Estimates, from a fitted model

For each compound: ML-estimated lattice constant a [ångströms]; ML-estimated modulus of compression [GPa]; ML-estimated room-temperature thermal conductivity [W/(m K)]; ML-estimated Debye temperature [K]; ML-estimated heat of formation [eV atom⁻¹]
Rb2FeAgC6N6 [Fm-3m]: 9.8 39 1.3 269 -0.04
ReC2 [I4/mmm]: 2.80 400 120 750 0.01
AgSn2P3 [F-43m]: 7.1 65 2.5 267 -0.08
Y0.9Br0.1Rh3C0.444 [Pm-3m]: 5.45 190 17 322 -0.57
Sr3Bi1.06N0.9409P0.0291O0.05 [Pm-3m]: 5.21 50 1.4 260 -1.08
LuCu3Si7 [R-3c]: 7.0 110 21 465 -0.22
Fe2IrC2 [I4/mmm]: 3.47 240 14 408 0.10
Pd5Ga2O8 [F-43m]: 5.64 200 12 389 -1.11